# ML estimates for materials that may not exist

compound, symmetry, method, bulk modulus B_0 [GPa]
BeSrW2O8, I-4m2, ML-DFT (r2SCAN), 67